Rough figures, taken from calculations and perturbed at random.

Going by approximate DFT (r2SCAN), the transition level ε(0/-) measured from the VBM for W on Zr's site in monoclinic ZrO2 (P21/c) should be about 3.4 eV.
Method: approximate DFT (r2SCAN); property: grain boundary segregation free energy; structure: the La impurity in Al at T = 400 K; value: -1.8 eV.
For reference, the approximate DFT (r2SCAN) dopant energy at the interface relative to that in bulk Si0.25Ge0.75 for interstitial Br at the Ge/Si0.25Ge0.75(001) interface (2D concentration of 1.59×10¹⁴ atoms per cm²) (remark: the alloy is an ordered stand-in) is about -0.07 eV.
For reference, the approximate HSE06 + spin-orbit coupling ΔEv (Hg0.6875Cd0.3125S0.8125Se0.1875 relative to ZnS0.375Te0.625) for a Hg0.6875Cd0.3125S0.8125Se0.1875/ZnSTe (62.5% Te) heterostructure, coherently strained to (001)-oriented CdS is about -0.6 eV.
In this work, the lowest energy found at a separation of 4.93 Å relative to the nearest-neighbor pair (charge state +4) for the vacancy–vacancy complex (v(O)–v(O)) in rhombohedral AlLaO3 (No. 167) at the approximate DFT (r2SCAN) level is about 0.3 eV.
We report the approximate hybrid DFT (HSE06) pair binding energy ((B(Mg)–Ga(Mg))^{2+} formed from B(Mg)^{+} + Ga(Mg)^{+}, positive means attraction) for B on Mg's site next to Ga on Mg's site in MgO (Fm-3m) as -0.10 eV.
In this work, the E(impurity at interface) − E(impurity in bulk Ge) for Zn in place of Ge at the interface of GaAs on Ge(001) (1.55×10¹⁴ per cm²) at the approximate hybrid DFT (HSE06) level is about -0.72 eV.
For the metastable transition level ε(2-/3-) measured from the VBM of the vacancy–cadmium complex (v(In)–Cd(In)) in InP (remark: Cd_In–v_In can rearrange into a lower defect), approximate DFT (r2SCAN) yields about 1.31 eV.
With exchange and correlation described by approximate r2SCAN+rVV10 with HSE06 band edges, the hole injection barrier for I4/m Ga2Te5(121) with a P6_3/mmc Cr2AlC(0001) overlayer (remark: this method failed a lab check: a barrier's change between two metals on one substrate) is 0.6 eV.
